At the ML-r2SCAN with HSE06's shift level, glassy aluminum calcium silicon oxynitride (Ca/(Al+Ca+Si) = 0.33, Si/(Al+Ca+Si) = 0.11, N/(N+O) = 0.14) (remark: a learned potential made the glass; this method failed a lab check) shows a predicted Tauc gap of 5.0 eV. At the ML-r2SCAN with HSE06's shift level, amorphous Zn75Ba19Al6 oxide (remark: a learned potential made the glass; this method failed a lab check) shows a predicted Tauc gap of 2.7 eV.